Surrogate-model predictions

compound	symmetry	case	theory	result
bixbyite In2O3	-	nearest-neighbour configuration of Zn on the In sublattice and an interstitial Cr atom	ML-predicted HSE06	defect-pair binding energy for Zn_In(-1) + Cr_i(+2) → Zn_In–Cr_i(+1) 1.6 eV
α-Al2O3	-	nearest-neighbor pair of a N_O substitution and Ga at an Al site	estimated HSE06	binding energy (positive if they attract) (Ga_Al(-2) + N_O(-1) → Ga_Al–N_O(-3)) -0.87 eV
wurtzite GaN	-	F_N-K_i complex	ML-estimated HSE06	charge-conserving binding energy for F_N(+2) + K_i(+1) → F_N–K_i(+3) -0.91 eV
zinc-blende GaAs	F-43m	nearest-neighbour configuration of a vacant As site and the K-on-Ga substitution	ML-HSE06	binding energy in the neutral charge state 2.57 eV
wurtzite ZnO	-	1NN complex of F substituting for O with Zn at an interstitial site	estimated HSE06	pair binding energy at total charge +1 -0.36 eV
diamond	-	Zn-on-C substitution next to Mg on the C sublattice	ML-predicted HSE06	pair binding energy for a Fermi level at the valence band's top 5.53 eV
diamond cubic Si	Fd-3m	nearest-neighbour configuration of one Li atom in an interstitial position and P occupying one Si site	ML-estimated HSE06	binding energy (positive if they attract) (P_Si(+1) + Li_i(+1) → P_Si–Li_i(+2)) -0.55 eV
rutile SnO2	-	one Se atom in place of a host O atom immediately neighbouring one C atom in place of a host O atom	ML-estimated HSE06	binding energy for E_F pinned at the valence band's top -2.07 eV
wurtzite BeO	-	In_Be-F_i complex	estimated HSE06	charge-conserving binding energy for In_Be(-1) + F_i(-1) → In_Be–F_i(-2) 0.75 eV
cuprite Cu2O	-	zinc replacing a copper atom next to a beryllium atom at an interstitial site	estimated HSE06	binding energy of the complex formed via Zn_Cu(+1) + Be_i(+1) → Zn_Cu–Be_i(+2) -0.35 eV
rutile GeO2	P42/mnm	first-neighbour pair formed by the La-on-Ge substitution and the Sr_Ge substitutional defect	ML-HSE06	fixed-charge binding energy (q = -3) -0.36 eV
HfO2	Pca21	Cu interstitial and a vacant Hf site side by side	ML-HSE06	pair binding energy at total charge +2 2.06 eV
Si2N2O	Cmc21	complex of Ti substituting for Si and an extra, interstitial F atom	ML-estimated HSE06	binding energy (positive if they attract) (between neutral defects) 0.81 eV
zinc-blende ZnS	-	Al_Zn-Sc_Zn complex	estimated HSE06	binding energy of the pair in charge state +1 0.12 eV
cubic Sc2O3	-	complex of aluminum in place of one scandium atom and selenium on the oxygen site	ML-estimated HSE06	pair binding energy at total charge 0 0.95 eV
anatase TiO2	I41/amd	Br_O-P_O pair	ML-HSE06	binding energy (positive if they attract) (Br_O(+1) + P_O(+5) → Br_O–P_O(+6)) -0.18 eV
4H-SiC	-	Au replacing a C atom next to In in place of one C atom	ML-estimated HSE06	pair binding energy (Au_C(-1) + In_C(-1) → Au_C–In_C(-2)) 0.56 eV
periclase (MgO)	-	nearest-neighbour pair of N substituting for O and Cl occupying one O site	ML-predicted HSE06	binding energy of the 0 complex 0.48 eV
monoclinic ZrO2	P21/c	N on O's site next to Sn on Zr's site	estimated HSE06	pair binding energy (N_O(+2) + Sn_Zr(0) → N_O–Sn_Zr(+2)) 0.47 eV
beta-Ga2O3	C2/m	substitutional Cl on the O site with Sb on the Ga sublattice as its nearest neighbour	surrogate HSE06	binding energy, neutral complex from neutral partners 0.05 eV
HfZrO4	Pc	Ca on the Hf sublattice as a nearest neighbour of the As_Hf substitutional defect, an ordered alloy	ML-predicted HSE06	binding energy when E_F lies at the host's own trapped hole's level 0.73 eV
tetragonal SrTiO₃	I4/mcm	As atom occupying a Ti lattice site adjacent to the vanadium interstitial	ML-estimated HSE06	binding energy (positive if bound) for neutral pair from neutral constituents 0.75 eV
C-type Y2O3	-	nearest-neighbour configuration of the Mo_Y substitutional defect and Fe substituting for Y	estimated HSE06	binding energy for E_F pinned at mid-gap 0.44 eV
germanium	-	Ni_i defect directly beside the Te_Ge substitutional defect	estimated HSE06	energy lowering upon pairing, Te_Ge(+2) + Ni_i(0) → Te_Ge–Ni_i(+2) -0.08 eV
β-Si3N4	P63/m	Zn_Si-Zr_Si pair	estimated HSE06	binding energy of the complex formed via Zn_Si(-1) + Zr_Si(0) → Zn_Si–Zr_Si(-1) 0.23 eV
wurtzite AlN	P63mc	In_Al-Zn_Al pair	ML-predicted HSE06	charge-conserving binding energy for In_Al(0) + Zn_Al(0) → In_Al–Zn_Al(0) 0.03 eV
rhombohedral LaAlO3	-	Ba_La-Ge_La complex	ML-predicted HSE06	binding energy at E_F = mid-gap 0.38 eV
InGaZnO4	P2/m	complex of a Ca atom occupying a Ga site and K on the Ga site, an ordered alloy	ML-estimated HSE06	Fermi-level-dependent binding energy at the valence band's top 0.48 eV
HfSiO4	I41/amd	Re on Si's site next to interstitial H	estimated HSE06	binding energy associated with Re_Si(-1) + H_i(-1) → Re_Si–H_i(-2) 0.81 eV
zinc-blende InP	-	rhenium substituting for indium beside cadmium at an indium site	ML-estimated HSE06	fixed-charge binding energy (q = 0) 0.35 eV
zinc-blende SiGe	-	complex of Ga in place of one Si atom and substitutional Na on the Si sublattice, an ordered alloy	ML-estimated HSE06	binding energy (positive if they attract) (Fermi level at mid-gap) -0.12 eV
alpha-quartz SiO2	-	N_O-O_i pair	estimated HSE06	binding energy when E_F lies at the valence band's top 1.85 eV